Calculated results with some random noise added

We ran approximate HSE06 on Sr on Hf's site next to Ta on Hf's site in monoclinic HfO2 (P21/c) (remark: the host may rearrange around Sr_Hf–Ta_Hf(+2); the host may rearrange around Sr_Hf–Ta_Hf(+1)) and found that its depth of the +2/+1 level below the CBM is 5.48 eV.